The numbers that follow are not calculations or measurements: all are machine-learned estimates of what the specified method would give. Some random noise has been added.

The ML-estimated DFT-r2SCAN prediction for the segregation energy (best interface site versus semiconductor bulk, negative values favour pile-up) of the ErGa3 (relaxed from COD 1525486)/Ge (001) heterointerface hosting Sn at a site normally held by Ge (remark: an idealized interface) is about -0.5 eV.
The binding energy E_b (neutral pair from neutral constituents, positive if bound) that ML-estimated DFT-HSE06 assigns to a silicon–titanium defect pair (Si_O–Ti_Y) in cubic yttria (Ia-3) is 3.7 eV.
In the case of a layer of Cu (111) on a substrate of Li2SiO3 (100) with B at an areal density of 6.7 nm^-2 sandwiched between them (remark: not checked against measurements), the relaxed separation work (lower of the values for leaving the impurity on the film or on the substrate) from ML-estimated DFT-r2SCAN is 1.03 J/m^2.
When diamond cubic Si (Fd-3m) containing the Hf interstitial attached to the Ge4V complex is treated with ML-estimated DFT-HSE06, the interstitial binding energy (relative to the existing neutral cluster and a distant neutral interstitial, positive if bound) is about 3.0 eV.
Modelling In on Ge's site next to La on Ge's site in diamond-cubic Ge (Fd-3m) with ML-estimated DFT-HSE06, one finds that the binding energy (positive if bound) for neutral pair from neutral constituents is 0.5 eV.
Applied to Sr (001) on SnO (001) with Cl at 10.4 atoms per nm² trapped beneath the film (remark: not checked against measurements), ML-estimated DFT-r2SCAN gives the work of adhesion (energy per area to part the interface into relaxed surfaces, leaving the impurity where the energy is lower) as 0.32 J/m^2.
Next is an interface holding Cl at an areal density of 8.3 nm^-2 between Co (0001) and Al-ended Ti2AlC (0001) (remark: not checked against measurements), where ML-estimated DFT-r2SCAN puts the relaxed separation work at about 0.4 J/m^2.
ML-estimated DFT-HSE06 | As on Zn's site next to interstitial Au in InGaZnO4 (P2/m, an ordered alloy) | E_bind (neutral pair from neutral constituents, energy released on pairing) | 1.6 eV
According to ML-estimated DFT-HSE06, the association energy for neutral pair from neutral constituents (isolated defects minus complex) for B on La's site next to Mo on La's site in hexagonal La2O3 (P-3m1) equals about 0.4 eV.
In the ML-estimated DFT-r2SCAN description of an extra Na atom between lattice sites at the interface that SiGe (001) forms with amorphous HfO1.22N0.52 (remark: an idealized interface; a learned potential made the glass), the solute segregation energy (energy with the dopant at its preferred interface site less that with it in the semiconductor) is about -2.9 eV.
